Machine-learning estimates for known or invented materials (not first-principles results):

Task: estimate the ML-r²SCAN+U result for GaRh3O6 (Pmc21).
Answer: predicted band gap 1.13 eV

Task: estimate the ML-r²SCAN+rVV10 result for non-crystalline Mg–La–Zr–O (21.8 at.% Mg, 18.3 at.% La, 3.5 at.% Zr and 56.3 at.% O) (remark: a learned potential made the glass).
Answer: density 5.02 g/cm³

Q: What does ML-r2SCAN give for the (0001) surface of KPb3N2 (P-3m1)?
A: The surface energy is 0.15 J/m2.

Task: estimate the ML-r²SCAN+rVV10 result for the Ru(0001)–diamond-type C(001) interface (remark: this method failed a lab check).
Answer: work of separation 4.11 J/m²

Q: What does ML-r2SCAN give for USe2O7 (P-1)?
A: The hole mass is 5.1 m_e.

Task: estimate the ML-r²SCAN+rVV10 result for the (100) surface of Cu3Sc3SiSe8 (P-4) (from the bulk band edges).
Answer: ionization energy 5.53 eV

Task: estimate the ML-r2SCAN result for the (0001) surface of ordered TiSe0.5S0.5 (P-6m2).
Answer: adsorption energy of S by r2SCAN -3.28 eV

Task: estimate the ML-r2SCAN result for Bi in Cu at 850 K.
Answer: free energy of segregation to grain boundaries -1.01 eV

Task: estimate the ML-r²SCAN+rVV10 with HSE06 band edges result for the Mo(110)–TeO2(100) interface.
Answer: electron barrier 1.99 eV

Task: estimate the ML-r2SCAN result for a Be3Hf electrode on a-SiO2 (remark: a learned potential made the glass).
Answer: unrelaxed work of separation 2.60 J/m²

Q: What does ML-r²SCAN+rVV10 give for the (100) surface of CsPaO3 (Pm-3m)?
A: The ionization energy is 4.13 eV.

Task: estimate the ML-r2SCAN result for the (11-1) surface of KBa2PuO6 (P21/c) (from the bulk band edges).
Answer: ionization energy 4.59 eV

Q: What does ML-r²SCAN+U give for MgFe4O5 (C2221)?
A: The bulk modulus is 157 GPa.

Task: estimate the ML-r2SCAN result for a neutral nickel vacancy in Ba3Ga9Si16Ni4Pb6 (R3m) (Ni-rich).
Answer: defect formation energy 1.89 eV

Task: estimate the ML-HSE06 result for BiInGe2Te6 (R3).
Answer: predicted band gap 1.05 eV

Task: estimate the ML-PBEsol result for NaTi3Ni2CuGaBi (I-4m2).
Answer: shear modulus 42.5 GPa

Task: estimate the ML-r²SCAN+rVV10 result for the Sn_Bi + Bi_Sn antisite pair in BiSnTe (P4/nmm) (charge: 0).
Answer: energy to exchange two nearby atoms 0.20 eV

Q: What does ML-r2SCAN give for a largely disordered MgRu electrode on a-HfO2 (remark: a learned potential made the glass)?
A: The unrelaxed work of separation is 3.50 J/m².

Q: What does ML-r2SCAN give for Hf2Zn (Pnma)?
A: The shear modulus is 53 GPa.

Q: What does ML-r²SCAN+rVV10 give for Rh(111) on TiC(001) (rock salt structure) (remark: this method failed a lab check)?
A: The work of separation is 3.74 J/m².

Task: estimate the ML model of a dielectric-dependent hybrid with spin–orbit coupling result for LaAl0.5Sc0.5O3/LaAlO3, pseudomorphic on Sr0.5Ca0.5HfO3(001) (remark: this method failed a lab check).
Answer: hole barrier from the first layer into the second -0.14 eV

Q: What does ML-HSE06 give for a substitutional lanthanum impurity at the calcium site in orthorhombic KCaF3 (Pnma) (remark: further charges may be stable)?
A: The transition level above valence band (+1/0) is 8.36 eV.

Q: What does ML-r2SCAN give for the (0001) surface of Ca2Ga2Se2Te3 (P-3m1)?
A: The surface energy is 0.03 J/m2.

Task: estimate the ML-r2SCAN result for Nb3Ru on amorphous Al2O3 with 4.5 O/nm² between them (remark: a learned potential made the glass).
Answer: unrelaxed work of separation 2.54 J/m²